Crystal & Symmetry & Case & Theory & Surface energy [J/m²] \\
\hline
Y2AgSi3 & Imm2 & (100) surface & ML-DFT-r2SCAN & 1.2 \\